Predictions of a model fitted to DFT for known or invented materials (not calculations).

## BaRaCa4F12 in Cm
ML-r2SCAN results
electron effective mass m*: 0.58 m_e

## Rb2Pd(SH)6 in P-3
ML-r²SCAN+rVV10 results
electron effective mass m*: 1.11 m_e

## RbTaOI4 in C2
ML-r²SCAN+rVV10 results
electron effective mass m*: 1.26 m_e

## H19C27Br7N2O5 in Pmn21
ML-r2SCAN results
electron effective mass m*: 8.8 m_e

## C2H8Br2CoN4O2 in Cc
ML-r²SCAN+rVV10 results
electron effective mass m*: 29 m_e

## GdAgTe2 in P-421m
ML-r²SCAN+rVV10 results
electron effective mass m*: 0.72 m_e

## TiSi2SnGe2O12 in P21
ML-r2SCAN results
electron effective mass m*: 4.1 m_e

## Ca5NbN5 in Pbcm
ML-r2SCAN results
electron effective mass m*: 0.50 m_e

## K2Ge4O7 in P-3m1
ML-r2SCAN results
electron effective mass m*: 0.76 m_e

## KBiMo2O8 in P-3m1
ML-r2SCAN results
electron effective mass m*: 1.89 m_e

## AgC4O2Br2 in P21/c
ML-r²SCAN+rVV10 results
electron effective mass m*: 2.46 m_e

## Cu2MgTe2 in Pnnm
ML-r2SCAN results
electron effective mass m*: 0.204 m_e

## Rb4BaSrPu6O24 in P-1
ML-r2SCAN results
electron effective mass m*: 6.7 m_e

## ZnN2O2F4 in P-3m1
ML-r²SCAN+rVV10 results
electron effective mass m*: 5.9 m_e

## Cs2Cd3SnSe6 in C2/c
ML-r²SCAN+rVV10 results
electron effective mass m*: 0.265 m_e

## Tl3Co2NbO6 in C2/m
ML-r²SCAN+U results
electron effective mass m*: 0.40 m_e